Machine-learning estimates for known or invented materials.

We ran ML-r²SCAN with HSE06 band edges on AuGa2 on Si(110) (remark: this method failed a lab check) and found that its electron Schottky barrier is 0.72 eV.

We ran ML-r²SCAN with HSE06 band edges on a VH2 contact to CdTe(110) (remark: this method failed a lab check) and found that its electron Schottky barrier is 0.06 eV.

When Ca on GaN(0001) is calculated with ML-r²SCAN with HSE06 band edges (remark: this method failed a lab check), the electron Schottky barrier is 0.73 eV.

We ran ML-r²SCAN with HSE06 band edges on an Yb3Ge5 contact to 4H-SiC(0001) (remark: this method failed a lab check) and found that its electron Schottky barrier is 1.23 eV.

We ran ML-r²SCAN with HSE06 band edges on LaSi on AlGaN2(10-10) (remark: this method failed a lab check) and found that its electron Schottky barrier is 1.74 eV.

When TiSb on AlGaN2(000-1) is calculated with ML-r²SCAN with HSE06 band edges (remark: this method failed a lab check), the electron Schottky barrier is 1.09 eV.

We ran ML-r²SCAN with HSE06 band edges on a Ni2In3 contact to β-Ga2O3(001) (remark: this method failed a lab check) and found that its electron Schottky barrier is 0.96 eV.

When a Pd2Si contact to H-terminated diamond(001) is calculated with ML-r²SCAN with HSE06 band edges (remark: this method failed a lab check), the electron Schottky barrier is 4.91 eV.

When a ZrZn2 contact to AlGaN2(000-1) is calculated with ML-r²SCAN with HSE06 band edges (remark: this method failed a lab check), the electron Schottky barrier is 1.84 eV.

When MoIr3 on In2AsP(001) is calculated with ML-r²SCAN with HSE06 band edges (remark: this method failed a lab check), the electron Schottky barrier is 0.01 eV.

We ran ML-r²SCAN with HSE06 band edges on a NbIr contact to GaN(10-10) (remark: this method failed a lab check) and found that its electron Schottky barrier is 0.85 eV.

When RuSb on β-Ga2O3(100) is calculated with ML-r²SCAN with HSE06 band edges (remark: this method failed a lab check), the electron Schottky barrier is 1.02 eV.

We ran ML-r²SCAN with HSE06 band edges on a Sn contact to ZnO(10-10) (remark: this method failed a lab check) and found that its electron Schottky barrier is -0.10 eV.

We ran ML-r²SCAN with HSE06 band edges on a ScRh3 contact to 4H-SiC(0001) (remark: this method failed a lab check) and found that its electron Schottky barrier is 1.38 eV.

We ran ML-r²SCAN with HSE06 band edges on ScNi2 on BAs(001) (remark: this method failed a lab check) and found that its electron Schottky barrier is 1.07 eV.

We ran ML-r²SCAN with HSE06 band edges on an ErGa3 contact to GaN(000-1) (remark: this method failed a lab check; 4f levels left out) and found that its electron Schottky barrier is 0.87 eV.

We ran ML-r²SCAN with HSE06 band edges on a ZrNi2Ga contact to AlGaN2(10-10) (remark: this method failed a lab check) and found that its electron Schottky barrier is 1.76 eV.

We ran ML-r²SCAN with HSE06 band edges on Gd5Si3 on InAlAs2(110) (remark: this method failed a lab check; 4f levels left out) and found that its electron Schottky barrier is 0.34 eV.

We ran ML-r²SCAN with HSE06 band edges on BaSi on SiGe(110) (remark: this method failed a lab check) and found that its electron Schottky barrier is 0.73 eV.

When a Cr contact to 3C-SiC(110) is calculated with ML-r²SCAN with HSE06 band edges (remark: this method failed a lab check), the electron Schottky barrier is 0.45 eV.

We ran ML-r²SCAN with HSE06 band edges on a Mg2La contact to AlN(10-10) (remark: this method failed a lab check) and found that its electron Schottky barrier is 2.48 eV.

When a Pt2Si contact to Ge(001) is calculated with ML-r²SCAN with HSE06 band edges (remark: this method failed a lab check), the electron Schottky barrier is 0.65 eV.

We ran ML-r²SCAN with HSE06 band edges on a HfRh3 contact to In2AsP(001) (remark: this method failed a lab check) and found that its electron Schottky barrier is 0.04 eV.

When a NiP contact to ZnSe(001) is calculated with ML-r²SCAN with HSE06 band edges (remark: this method failed a lab check), the electron Schottky barrier is 1.29 eV.

When a NbPd3 contact to 3C-SiC(001) is calculated with ML-r²SCAN with HSE06 band edges (remark: this method failed a lab check), the electron Schottky barrier is 0.72 eV.

When a Ti3Ir contact to BeTe(001) is calculated with ML-r²SCAN with HSE06 band edges (remark: this method failed a lab check), the electron Schottky barrier is 1.82 eV.

When a ZrTe3 contact to AlSb(001) is calculated with ML-r²SCAN with HSE06 band edges (remark: this method failed a lab check), the electron Schottky barrier is 0.96 eV.

We ran ML-r²SCAN with HSE06 band edges on a TaNi2 contact to 3C-SiC(001) (remark: this method failed a lab check) and found that its electron Schottky barrier is 0.67 eV.

We ran ML-r²SCAN with HSE06 band edges on a ScNi2Ga contact to GaAs(001) (remark: this method failed a lab check) and found that its electron Schottky barrier is 0.32 eV.

When a LaPb3 contact to GaSb(110) is calculated with ML-r²SCAN with HSE06 band edges (remark: this method failed a lab check), the electron Schottky barrier is 0.34 eV.

We ran ML-r²SCAN with HSE06 band edges on a HfGa3 contact to 6H-SiC(0001) (remark: this method failed a lab check) and found that its electron Schottky barrier is 0.94 eV.

We ran ML-r²SCAN with HSE06 band edges on TiRu on diamond(111) (remark: this method failed a lab check) and found that its electron Schottky barrier is 4.14 eV.